Learned estimates of DFT results:

With ML-r2SCAN+U, we obtain for a (112̄)-oriented surface of CuSr₄O₅ (C2/m) an ionization energy of 3.56 eV.
Calculations on Sc₆Al₂CO (Fm3̄m) with ML-r²SCAN yield a shear modulus of 90 GPa.